Task: estimate the ML-r²SCAN result for the La_Ta + Ta_La antisite pair in orthorhombic La$_3$TaO$_7$ in Cmcm, #63 (charge: 0).
Answer: defect formation energy E$_{form}$ of a closely spaced antisite pair 2.35 eV

Q: What does ML-r²SCAN give for the Ga_Mo + Mo_Ga antisite pair in monoclinic GaMoO$_4$ in P2$_1$/c, #14 (charge: 0)?
A: The defect formation energy E$_{form}$ of a closely spaced antisite pair is 0.99 eV.

Task: estimate the ML-r²SCAN result for the Y_Sm + Sm_Y antisite pair in tetragonal LiYSmZn in P4mm, #99 (charge: 0).
Answer: defect formation energy E$_{form}$ of a closely spaced antisite pair -0.07 eV

Q: What does ML-r²SCAN give for Co and Si on each other's sites in Co3Si4 in Pnma (charge: 0)?
A: The defect formation energy E$_{form}$ of a closely spaced antisite pair is 2.42 eV.

Q: What does ML-r²SCAN give for the Ga_Sr + Sr_Ga antisite pair in hexagonal SrGa$_2$ in P6/mmm, #191 (charge: 0)?
A: The defect formation energy E$_{form}$ of a closely spaced antisite pair is 4.61 eV.

Task: estimate the ML-r²SCAN result for the Zn_Sn + Sn_Zn antisite pair in tetragonal Na$_4$Sr$_2$Zn$_4$Sn$_3$Bi$_4$ in I4/mmm, #139 (charge: 0).
Answer: defect formation energy E$_{form}$ of a closely spaced antisite pair 0.85 eV

Q: What does ML-r²SCAN give for the Zr_Pd + Pd_Zr antisite pair in monoclinic PdZrO$_3$ in P2$_1$, #4 (charge: 0)?
A: The defect formation energy E$_{form}$ of a closely spaced antisite pair is 1.77 eV.

Q: What does ML-r²SCAN+rVV10 give for Bi and La on each other's sites in La5Bi3 in P63/mcm (charge: 0)?
A: The defect formation energy E$_{form}$ of a closely spaced antisite pair is 3.48 eV.

Task: estimate the ML-r²SCAN result for the Sr_Ta + Ta_Sr antisite pair in trigonal Sr$_5$Ta$_4$O$_{15}$ in P$\bar{3}$m1, #164 (charge: 0).
Answer: defect formation energy E$_{form}$ of a closely spaced antisite pair 4.06 eV

Task: estimate the ML-r²SCAN result for the Rh_Ba + Ba_Rh antisite pair in monoclinic Ba$_2$RhZn$_2$ in C2/m, #12 (charge: 0).
Answer: defect formation energy E$_{form}$ of a closely spaced antisite pair 3.12 eV

Task: estimate the ML-r²SCAN result for Os and Ru on each other's sites in Ru3OsO8 in R-3 (charge: 0).
Answer: defect formation energy E$_{form}$ of a closely spaced antisite pair 0.15 eV

Task: estimate the ML-r²SCAN result for the Cu_Sr + Sr_Cu antisite pair in tetragonal Sr$_2$CuO$_2$Cl$_2$ in I4/mmm, #139 (charge: 0).
Answer: defect formation energy E$_{form}$ of a closely spaced antisite pair 3.03 eV

Task: estimate the ML-r²SCAN result for the Sr_Ru + Ru_Sr antisite pair in hexagonal SrRuGe in P$\bar{6}$2m, #189 (charge: 0).
Answer: defect formation energy E$_{form}$ of a closely spaced antisite pair 3.26 eV

Task: estimate the ML-r²SCAN result for the Sc_O + O_Sc antisite pair in cubic Sc$_3$O$_4$ in I$\bar{4}$3m, #217 (charge: 0).
Answer: defect formation energy E$_{form}$ of a closely spaced antisite pair 7.90 eV

Q: What does ML-r²SCAN+rVV10 give for the P_Se + Se_P antisite pair in tetragonal PrPSe in P4/nmm, #129 (charge: 0)?
A: The defect formation energy E$_{form}$ of a closely spaced antisite pair is 1.89 eV.

Q: What does ML-r²SCAN give for the Si_Be + Be_Si antisite pair in orthorhombic BeSiN$_2$ in Pna2$_1$, #33 (charge: 0)?
A: The defect formation energy E$_{form}$ of a closely spaced antisite pair is 2.49 eV.